Estimated by a model fitted to DFT

With estimated r²SCAN+rVV10, we obtain for Pm-3m RuAl(100) on Fm-3m Rb2PtCl6(110) (remark: this method failed a lab check: work of separation) a work of separation per unit area of 1.62 J m⁻². Calculations on α-B₆O(01-12) deposited on rock-salt KF(100) with estimated r²SCAN+rVV10 yield a work of separation per unit area of 0.86 J m⁻². Calculations on cubic NiMnSb(100) deposited on cubic HoTe(100) with estimated r²SCAN+rVV10 yield a work of separation per unit area of 2.14 J m⁻². With estimated r²SCAN+rVV10, we obtain for Fm-3m Pb(100) on P42/mnm RuIn3(101) (remark: this method failed a lab check: work of separation) a work of separation per unit area of 1.32 J m⁻². With estimated r²SCAN+rVV10, we obtain for Cmcm BaPdS2(110) on P63mc ZnO(0001)A a work of separation per unit area of 1.23 J m⁻². Calculations on Pm-3m YbIn(110) on P63/mmc BN(0001) with estimated r²SCAN+rVV10 (remark: this method failed a lab check: work of separation) yield a work of separation per unit area of 0.55 J m⁻². Calculations on orthorhombic FeAl₆(001) deposited on trigonal CaIr₂P₂(10-10) with estimated r²SCAN+rVV10 (remark: this method failed a lab check: work of separation) yield a work of separation per unit area of 2.64 J m⁻². With estimated r²SCAN+rVV10, we obtain for CsCl-type NdCd(100) deposited on cubic ThN(100) a work of separation per unit area of 2.68 J m⁻². Calculations on orthorhombic CaBr₂(110) deposited on columbite CaNb₂O₆(100) with estimated r²SCAN+rVV10 yield a work of separation per unit area of 0.28 J m⁻². With estimated r²SCAN+rVV10, we obtain for P63mc GaN(10-10) on Pm-3m SrMnO3(111) a work of separation per unit area of 2.23 J m⁻². Calculations on Fm-3m Co(111) on I4/mcm BaTe2(101) with estimated r²SCAN+rVV10 (remark: this method failed a lab check: work of separation) yield a work of separation per unit area of 1.83 J m⁻². With estimated r²SCAN+rVV10, we obtain for perovskite CaSnO₃(001) deposited on hexagonal BaNiO₃(11-20) a work of separation per unit area of 1.04 J m⁻².